Machine-learning estimates, not calculations

Task: estimate the ML-estimated HSE06 result for a complex of the Al-on-Hf substitution and Lu on the Hf sublattice at nearest-neighbour separation in monoclinic HfO2 (remark: shallow levels aren't counted).
Answer: location of ε(0/-2) above the valence band edge 1.43 eV